Crystal  Symmetry  Functional  33 component of the elastic stiffness tensor in Voigt notation [GPa]
Te$_3$RhGa$_3$Ge$_2$  P4/mmm  ML-DFT (r2SCAN)  113
B$_3$TaO$_7$  P$\bar{1}$  ML-DFT (r2SCAN)  115
CoPd$_2$As$_4$  C2/m  ML-DFT (r2SCAN)  207
MoNi$_2$Ir  I$\bar{4}$m2  ML-DFT (r2SCAN)  429
Al$_2$AsPIr$_2$  Pmn2$_1$  ML-DFT (r2SCAN)  279
La$_2$Mg$_4$RhCu  Amm2  ML-DFT (r2SCAN)  90
Sc3RhSn2  P4/mmm  ML-DFT (r2SCAN)  113
Li$_2$SeO$_4$  I$\bar{4}$2m  ML-DFT (r2SCAN)  54
La$_6$RhIr$_2$Ru  R3  ML-DFT (r2SCAN)  77
Mg$_2$IrPt  P$\bar{3}$m1  ML-DFT (r2SCAN)  270
nickelaustinite CaNi(AsO$_4$)(OH)  -  ML-DFT (r2SCAN)  189
Zr$_2$NiPd  P2$_1$/m  ML-DFT (r2SCAN)  187